Machine-learning estimates for possibly hypothetical materials

formula & theory & barrier height Φ$_{Bn}$ [eV] \\
\hline
film of Rh(111) on fluorite-type CdF$_{2}$(110) & ML-r²SCAN+rVV10 with HSE06 band edges & 1.06 \\
film of Ru(0001) on matlockite-type BiOCl(001) & ML-r²SCAN+rVV10 with HSE06 band edges & -0.06 \\
Ag(111) on Y2Si2O7(111) (thortveitite structure) & ML-r²SCAN+rVV10 with HSE06 band edges & 2.66 \\
film of NiAl(110) on fluorite-type CaF$_{2}$(110) & ML-r²SCAN+rVV10 with HSE06 band edges & 3.53 \\
film of Rh(001) on orthorhombic perovskite-type CaTiO$_{3}$(001) & ML-r²SCAN+rVV10 with HSE06 band edges & 0.55 \\
Ti(0001) on LiAlO2(100) (γ-LiAlO2 structure) & ML-r²SCAN+rVV10 with HSE06 band edges & 1.74 \\
film of W(110) on scheelite-type SrMoO$_{4}$(112) & ML-r²SCAN+rVV10 with HSE06 band edges & 0.84 \\
film of TiN(001) on bixbyite-type Sc$_{2}$O$_{3}$(110) & ML-r²SCAN+rVV10 with HSE06 band edges & 1.50 \\